{"compound": "Y5Cu2Te", "space_group": "I4/mcm", "method": "ML-r2SCAN", "imaginary part of the relative permittivity at 633 nm": 11.6}
{"compound": "Mg3Ga2Ge2", "space_group": "Cmmm", "method": "ML-r2SCAN", "imaginary part of the relative permittivity at 633 nm": 22.5}